Machine-learning estimates, not calculations

Q: What does estimated r2SCAN+rVV10 give for a TiSi(001)/Ta$_2$O$_5$(100) stack (remark: this method failed a lab check: work of separation)?
A: The W$_{sep}$ is 1.15 J/m^2.

Q: What does estimated r2SCAN+rVV10 give for a Ta$_5$B$_6$(010)/Al(111) stack?
A: The W$_{sep}$ is 3.59 J/m^2.

Q: What does estimated r2SCAN+rVV10 give for a SiC$_2$N$_4$(111)/BeO(0001)A stack?
A: The W$_{sep}$ is 1.23 J/m^2.

Q: What does estimated r2SCAN+rVV10 give for a TiAl$_3$(101)/K$_2$Se$_3$(110) stack (remark: this method failed a lab check: work of separation)?
A: The W$_{sep}$ is 1.81 J/m^2.

Task: estimate the estimated r2SCAN+rVV10 result for a Lu(10$\bar{1}$1)/ScB$_2$(11$\bar{2}$0) stack.
Answer: W$_{sep}$ 3.58 J/m^2

Task: estimate the estimated r2SCAN+rVV10 result for a TaSb$_2$(10$\bar{1}$)/Tm$_2$O$_2$S(0001) stack (remark: this method failed a lab check: work of separation).
Answer: W$_{sep}$ 0.65 J/m^2

Task: estimate the estimated r2SCAN+rVV10 result for Cu(001) in contact with La-terminated La$_2$SiO$_5$(010) (remark: this method failed a lab check: a work of adhesion's change between two substrates).
Answer: W$_{sep}$ 0.96 J/m^2

Task: estimate the estimated r2SCAN+rVV10 result for Fm-3m Co2MnSn(111) on Pmn21 Cu2CdSiS4(010) (remark: this method failed a lab check: work of separation).
Answer: W$_{sep}$ 1.94 J/m^2

Q: What does estimated r2SCAN+rVV10 give for a LaSe(100)/IrF$_3$(10$\bar{1}$1) stack (remark: this method failed a lab check: work of separation)?
A: The W$_{sep}$ is 3.81 J/m^2.

Q: What does estimated r2SCAN+rVV10 give for Fm-3m BaF2(110) on F-43m GaP(110)?
A: The W$_{sep}$ is 0.26 J/m^2.

Task: estimate the estimated r2SCAN+rVV10 result for Fm-3m SrTe(100) on P42/mnm MgTa2O6(100).
Answer: W$_{sep}$ 0.8 J/m^2

Task: estimate the estimated r2SCAN+rVV10 result for a SrS$_2$(112)/Cu$_2$ZnSiTe$_4$(110) stack.
Answer: W$_{sep}$ 0.89 J/m^2

Task: estimate the estimated r2SCAN+rVV10 result for Pb(111) in contact with Ni$_2$Si(100) (remark: this method has passed no lab check, and failed one on pairs that react).
Answer: W$_{sep}$ 1.85 J/m^2

Task: estimate the estimated r2SCAN+rVV10 result for a TaB(001)/BeO(10$\bar{1}$0) stack (remark: this method failed a lab check: work of separation).
Answer: W$_{sep}$ 2.47 J/m^2

Q: What does estimated r2SCAN+rVV10 give for a BaAg$_2$(112)/Rb$_2$PtS$_2$(011) stack (remark: this method failed a lab check: work of separation)?
A: The W$_{sep}$ is 0.61 J/m^2.

Task: estimate the estimated r2SCAN+rVV10 result for a TiAl$_3$(001)/Cd(0001) stack.
Answer: W$_{sep}$ 2.06 J/m^2

Q: What does estimated r2SCAN+rVV10 give for a MgSc$_2$S$_4$(110)/BiAlO$_3$(11$\bar{2}$0) stack?
A: The W$_{sep}$ is 1.61 J/m^2.

Q: What does estimated r2SCAN+rVV10 give for I4/mmm Pa(110) on P-4m2 InGaP2(001) [zincblende (100)] (remark: this method failed a lab check: work of separation)?
A: The W$_{sep}$ is 2.87 J/m^2.

Q: What does estimated r2SCAN+rVV10 give for a NbAs(001)/Bi$_2$GeO$_5$(100) stack (remark: this method failed a lab check: work of separation)?
A: The W$_{sep}$ is 3.43 J/m^2.

Task: estimate the estimated r2SCAN+rVV10 result for a Ta$_4$AlC$_3$(0001)/PdCu$_3$(100) stack.
Answer: W$_{sep}$ 4.6 J/m^2

Q: What does estimated r2SCAN+rVV10 give for P4/nmm BaZrN2(001) on P-421m BaS3(100)?
A: The W$_{sep}$ is 0.62 J/m^2.

Q: What does estimated r2SCAN+rVV10 give for W(110) in contact with Mo$_2$N(101) (remark: this method has passed no lab check, and failed one on pairs that react)?
A: The W$_{sep}$ is 4.75 J/m^2.

Q: What does estimated r2SCAN+rVV10 give for P21/c XeF3(10-1) on P-421m AgYTe2(101)?
A: The W$_{sep}$ is 3.08 J/m^2.

Q: What does estimated r2SCAN+rVV10 give for Fm-3m Ir(110) on Fd-3m ZnCr2O4(100) (remark: this method failed a lab check: work of separation)?
A: The W$_{sep}$ is 2.28 J/m^2.

Q: What does estimated r2SCAN+rVV10 give for a tetragonal YSi$_2$(001)/Cu$_2$ZnGeTe$_4$(001) stack (remark: this method failed a lab check: work of separation)?
A: The W$_{sep}$ is 1.05 J/m^2.

Task: estimate the estimated r2SCAN+rVV10 result for a Hf$_3$Te$_2$(001)/CdP$_2$(100) stack (remark: this method failed a lab check: work of separation).
Answer: W$_{sep}$ 0.43 J/m^2

Q: What does estimated r2SCAN+rVV10 give for a PrB$_6$(111)/TiB(101) stack?
A: The W$_{sep}$ is 3.19 J/m^2.

Task: estimate the estimated r2SCAN+rVV10 result for Pt(001) in contact with ReO$_3$(110) (remark: this method has passed no lab check, and failed one on pairs that react).
Answer: W$_{sep}$ 0.75 J/m^2

Q: What does estimated r2SCAN+rVV10 give for a BiI$_3$(01$\bar{1}$2)/Sb$_2$Te$_3$(0001) stack?
A: The W$_{sep}$ is 0.21 J/m^2.

Q: What does estimated r2SCAN+rVV10 give for a PtS(101)/CdCN$_2$(01$\bar{1}$2) stack?
A: The W$_{sep}$ is 0.81 J/m^2.

Task: estimate the estimated r2SCAN+rVV10 result for a BaS$_3$(100)/SrS(100) stack.
Answer: W$_{sep}$ 0.45 J/m^2

Task: estimate the estimated r2SCAN+rVV10 result for a Nb$_2$AlC(0001)/cubic NbN(100) stack.
Answer: W$_{sep}$ 3.47 J/m^2